C₂₀H₂₄ (R-3) / ML-r2SCAN+rVV10 / bulk modulus 10.8 GPa